Machine-learning estimates for real and hypothetical materials.

ML-r2SCAN+rVV10 run on V2CS2 [R-3m, No. 166] finished: lowest plasmon energy = 15.7 eV
ML-r2SCAN meta-GGA run on P2MgO6 [P42/mnm, No. 136] finished: hole effective mass in the ab plane = 1.75 m_e
ML-r2SCAN+rVV10 shifted to the HSE06 gap run on AgPS3 [P42/mnm] finished: static electronic birefringence = 0.188
ML-r2SCAN+rVV10 run on Ge5As4Zn25 [P1, No. 1] finished: D(EF) = 0.144 per eV per atom
ML-r2SCAN meta-GGA run on BaYRh6B4 [Pmmm, No. 47] (remark: probably metallic, and in good metals electrons carry most of the heat) finished: minimum lattice thermal conductivity κ_min = 1.23 W/mK
ML-r2SCAN+rVV10 run on AlF3(10-14)/α-W(110) junction, coincidence cell 2 finished: shortest film–substrate distance = 2.10 Å
ML-r2SCAN meta-GGA run on V2ZrAg [Fm-3m, No. 225], Vac_V[0] defect, V-rich finished: formation energy before geometry optimization = 1.71 eV
ML-r2SCAN and r2SCAN+rVV10 run on CsTlGeSeS2 [C2/m, No. 12] finished: highest polar longitudinal optical phonon frequency = 415 cm-1
ML-HSE06 hybrid DFT run on YMgAlSe4 [Imma], Pt on Mg's site (remark: further charges may be stable) finished: (0/+) CTL below the CBM = 0.61 eV
ML-r2SCAN meta-GGA run on Ge2(CN2)N2 [Aea2], neutral N vacancy, N-rich finished: formation energy before geometry optimization = 2.85 eV
ML-r2SCAN+U and HSE06 run on Ca2MgP2O8 [Pm, No. 6] finished: normal-incidence reflectance below the band gap = 0.0543
ML-r2SCAN+U run on TlCrF4 [P21/c, No. 14] finished: rate of change of the band gap with pressure = -12 meV/GPa
ML-HSE06 hybrid DFT run on (110)-oriented Zr2Pd2InBi surface [I-42d, No. 122], from the bulk band edges finished: CBM depth below vacuum = 3.67 eV
ML-r2SCAN meta-GGA run on Ti8CuIr6Pd [Pmma, No. 51] finished: bulk modulus = 217 GPa
ML-r2SCAN meta-GGA run on V4AsSiN2 [P-6m2, No. 187] finished: maximum integrated spin magnetization within an atomic sphere = 1.03 μ_B